Surrogate-model predictions

CuAlS2 (110) [I-42d] on LaSeF (0001) [P63/mmc] by ML-estimated r2SCAN+rVV10 → work per unit area to separate the interface into two free surfaces 1.05 J/m^2
Sr3SnO (100) [Pm-3m] on Ni2Si (001) [Pnma] by ML-estimated r2SCAN+rVV10 → work per unit area to separate the interface into two free surfaces 2.13 J/m^2
P63/mmc Sm(0001) on P63/mcm Sc5Ge3(10-11) by ML-estimated r2SCAN+rVV10 → work per unit area to separate the interface into two free surfaces 2.2 J/m^2
HfS2 (0001) [P-3m1] on ZnV2O6 (001) [C2/m] by ML-estimated r2SCAN+rVV10 → work per unit area to separate the interface into two free surfaces 0.25 J/m^2
Pnma PtGe(011) on Cmcm CsCuO(110) by ML-estimated r2SCAN+rVV10 (remark: this method failed a lab check: work of separation) → work per unit area to separate the interface into two free surfaces 0.57 J/m^2
Nb2C (100) [Pnma] on TiAl3 (112) [I4/mmm] by ML-estimated r2SCAN+rVV10 → work per unit area to separate the interface into two free surfaces 3.25 J/m^2
Immm Ti3B4(001) on Cmce Ga(111) by ML-estimated r2SCAN+rVV10 → work per unit area to separate the interface into two free surfaces 3.05 J/m^2
P63/mmc PdTe(0001) on Pnma HfSi(001) by ML-estimated r2SCAN+rVV10 → work per unit area to separate the interface into two free surfaces 2.7 J/m^2
LuPd (110) [Pm-3m] on Ru7B3 (11-20) [P63mc] by ML-estimated r2SCAN+rVV10 → work per unit area to separate the interface into two free surfaces 4.03 J/m^2
R-3m PtCoO2(0001) on R-3m KPrS2(0001) by ML-estimated r2SCAN+rVV10 (remark: this method failed a lab check: work of separation) → work per unit area to separate the interface into two free surfaces 1.22 J/m^2
VTc (110) [Pm-3m] on LiI (100) [Fm-3m] by ML-estimated r2SCAN+rVV10 (remark: this method failed a lab check: work of separation) → work per unit area to separate the interface into two free surfaces 0.74 J/m^2
Sr2GeSe4 (100) [Ama2] on SnF3 (110) [Fm-3m] by ML-estimated r2SCAN+rVV10 → work per unit area to separate the interface into two free surfaces 0.69 J/m^2
YAg (110) [Pm-3m] on HgCdTe2 (100) [P-4m2] [zincblende (110)] by ML-estimated r2SCAN+rVV10 (remark: this method failed a lab check: work of separation) → work per unit area to separate the interface into two free surfaces 1.78 J/m^2
P4/mmm CuAu(110) on P4/mmm TiAl(001) by ML-estimated r2SCAN+rVV10 → work per unit area to separate the interface into two free surfaces 3.92 J/m^2
V3Ge (110) [Pm-3n] on TiS3 (10-1) [P21/m] by ML-estimated r2SCAN+rVV10 (remark: this method failed a lab check: work of separation) → work per unit area to separate the interface into two free surfaces 4.79 J/m^2
ZnS (0001)A [P63mc] on BaWO4 (001) [I41/a] by ML-estimated r2SCAN+rVV10 → work per unit area to separate the interface into two free surfaces 0.42 J/m^2
AlTi4N3 (0001) [P63/mmc] on SrMnO3 (111) [Pm-3m] by ML-estimated r2SCAN+rVV10 (remark: this method failed a lab check: work of separation) → work per unit area to separate the interface into two free surfaces 4.69 J/m^2
Pt2Ge (10-10) [P-62m] on GeO2 (10-11) [P3121] by ML-estimated r2SCAN+rVV10 (remark: this method failed a lab check: work of separation) → work per unit area to separate the interface into two free surfaces 1.6 J/m^2
Be (0001) on top of lithium metasilicate-type Li2SiO3 (100) by ML-estimated r2SCAN+rVV10 (remark: this method failed a lab check: a work of adhesion's change between two substrates) → reversible work per unit area to separate the interface into two free surfaces 0.46 J/m^2
Pt(111) on BaF2(110) (fluorite structure) by ML-estimated r2SCAN+rVV10 (remark: this method failed a lab check: a work of adhesion's change between two substrates) → reversible work per unit area to separate the interface into two free surfaces 0.49 J/m^2
CaTiO3 (100) [Pnma] on K2S (110) [Fm-3m] by ML-estimated r2SCAN+rVV10 → work per unit area to separate the interface into two free surfaces 0.83 J/m^2
GeO2 (100) [P42/mnm] on SrMg2As2 (10-11) [P-3m1] by ML-estimated r2SCAN+rVV10 → work per unit area to separate the interface into two free surfaces 0.71 J/m^2
Ti2AlC (0001) [P63/mmc] on ZrO2 (111) [Fm-3m] by ML-estimated r2SCAN+rVV10 (remark: this method failed a lab check: work of separation) → work per unit area to separate the interface into two free surfaces 2.47 J/m^2
R-3c Ni3C(01-12) on Fm-3m Pd(111) by ML-estimated r2SCAN+rVV10 → work per unit area to separate the interface into two free surfaces 3.95 J/m^2